Rough figures, taken from calculations and perturbed at random.

Here the metastable trap level E_t − E_v (1+/0) for the complex formed by an Al substitutional on Hf and a S substitutional on O in m-hafnium oxide (remark: a level of Al_Hf–S_O may be missing) is given by approximate DFT (r2SCAN) as about 1.81 eV.
The approximate DFT (r2SCAN) prediction for the binding energy E_b (Hf_In¹⁺ + Fᵢ¹⁻ -> (Hf_In–Fᵢ)⁰, positive means attraction) of Hf on In's site next to interstitial F in InGaZnO4 (P2/m, an ordered alloy) (remark: Hf_In–F_i can rearrange into a lower defect; F_i can rearrange into a lower defect) is 0.5 eV.
Within approximate hybrid DFT (HSE06), the ΔE_m ([0 0 1] direction) for interstitial Cr diffusion in rutile tin dioxide (q = +3, unpaired electrons: 3) (remark: By the program's test, r2SCAN's top is a crossing of two electronic states, and not a smooth saddle) comes to 1.25 eV.
For a (20-21) grain boundary in Ru with O in hole 1 and O in hole 3, the approximate r²SCAN (Ansatz, on a learned potential's structure, coarse mesh) E_seg per defect is -1.8 eV.
Density functional theory with approximate hybrid DFT (HSE06) puts the binding energy E_b (neutral defects, positive means attraction) for Li on Zn's site next to Sn on Zn's site in wurtzite ZnO (P63mc) (remark: a level of Li_Zn(0) may be missing; Li_Zn probably holds its hole too weakly here) at 3.71 eV.
What does approximate r²SCAN with HSE06 band edges give for the p-type SBH of Hf/c-BN(110) (remark: this method failed its lab check)? 1.95 eV.
The approximate hybrid DFT (HSE06) 3D migration barrier for interstitial Mg diffusion in ordered zinc blende SiGe (q = +2) is 1.30 eV.
In the case of the In₀.₀₆₂₅Ga₀.₉₃₇₅P/In₀.₀₆₂₅Al₀.₃₁₂₅Ga₀.₆₂₅P heterojunction on a (001) GaP substrate, the ΔE_c (In₀.₀₆₂₅Al₀.₃₁₂₅Ga₀.₆₂₅P relative to In₀.₀₆₂₅Ga₀.₉₃₇₅P) from approximate HSE06 + spin-orbit coupling is about -0.31 eV.
For the complex formed by a Cu substitutional on Zn and a Si substitutional on Zn in zincite (zinc oxide), the approximate hybrid DFT (HSE06) binding energy E_b (neutral defects, positive means attraction) is about 1.3 eV.
Note on the complex formed by a F substitutional on O and a Mg substitutional on Ti in antiferrodistortive strontium titanate (remark: sensitive to the host's soft mode; the perfect host can distort, which the reference lacks; the host may rearrange around Mg_Ti(0)): binding energy E_b (neutral defects, positive means attraction) with approximate hybrid DFT (HSE06) is about 1.94 eV.
Within the approximate DFT (r2SCAN) approximation, the highest TS energy among impurity hops for O-vacancy-assisted migration of O-site Cl in zircon-type hafnium silicate (q = +1) (remark: At the highest saddle the closed shell isn't the lowest electronic state) takes the value 4.11 eV.
Here the electron barrier height shift for C in a film-side void at the a-Ti₀.₅₀Si₀.₅₀/Si interface (sample 4, site 2, neighbors: 1 Ti) is given by approximate r²SCAN (VASP, relaxed) as 0.1 eV.
Note on monolayer GaTe on Re(10-10) (remark: the sheet didn't stay whole; this method failed a lab check: a barrier's change between two contacts, against spectra): n-type SBH with approximate r²SCAN+rVV10 with HSE06 band edges is about 1.2 eV.
The approximate r²SCAN (VASP, relaxed) prediction for the impurity segregation energy from the bulk of P substituting for Si in plane 4 (site 1, 4 Si neighbors) at the a-Co₀.₅₀Si₀.₅₀/Si interface, sample 2 is -0.99 eV.
As for the a-ZrO₂–crystalline Zr₃WN₄ interface, with 4.5 O/nm² at the interface (remark: a learned potential made the glass), the unrelaxed W_ad with approximate DFT (r2SCAN) comes out at about 5.90 J/m^2.
The approximate hybrid DFT (HSE06) prediction for the binding energy E_b (neutral defects, positive means attraction) of the complex formed by a Cl substitutional on O and a Mg substitutional on Al in α-alumina is 8.07 eV.
The approximate hybrid DFT (HSE06) functional places the binding energy E_b (neutral defects, positive means attraction) for the complex formed by a F substitutional on O and a Li substitutional on Be in wurtzite beryllium oxide at 8.25 eV.
